A fitted model's guesses (not first-principles results):

According to ML-r2SCAN+rVV10 with HSE06 band edges, Pm-3m RuAl(100) on Immm Sr2PdO3(001) (remark: this method failed a lab check) has an n-type barrier height of 0.52 eV.
At the ML-r2SCAN+rVV10 with HSE06 band edges level, Pm-3m NiAl(110) on P-421m BaS3(001) (remark: this method failed a lab check) shows an n-type barrier height of 0.91 eV.
At the ML-r2SCAN+rVV10 with HSE06 band edges level, Fm-3m VH2(111) on Cccm SrGa2Te4(010) (remark: this method failed a lab check) shows an n-type barrier height of 0.20 eV.
According to ML-r2SCAN+rVV10 with HSE06 band edges, a Ca(100) contact on Ba2In2O5(100) (remark: this method failed a lab check) has an n-type barrier height of -0.28 eV.
At the ML-r2SCAN+rVV10 with HSE06 band edges level, Fm-3m Al(111) on Fm-3m KCl(100) (remark: this method failed a lab check) shows an n-type barrier height of 2.69 eV.
At the ML-r2SCAN+rVV10 with HSE06 band edges level, a Lu(10-10) contact on AlGaAs2(100) [zincblende (110)] (remark: this method failed a lab check) shows an n-type barrier height of 0.78 eV.
At the ML-r2SCAN+rVV10 with HSE06 band edges level, an Au(111) contact on YVO4(100) (remark: this method failed a lab check) shows an n-type barrier height of 0.72 eV.
According to ML-r2SCAN+rVV10 with HSE06 band edges, a HoHg(110) contact on BeO2H2(011) (remark: this method failed a lab check; 4f levels left out) has an n-type barrier height of 1.76 eV.